Estimates, from a fitted model

Columns: ML-estimated bandgap [electron volts]; ML-estimated formation enthalpy [eV/atom]
LiP2S6Ti | 1.57, -0.84
Cu1.9Ag0.03Zn0.98Si1.03Se4 | 2.25, -0.52
CuInS0.18Te1.82 | 0.93, -0.35
C3Cl2Pb3 | 1.77, -0.04
ZnSb0.9As0.1BS4 | 2.36, -0.56
Li1.6Rb0.4Ni3Te4 | 0.28, -0.50
Sr0.04Pb0.96S | 0.51, -0.56
GeSSe | 2.55, -0.40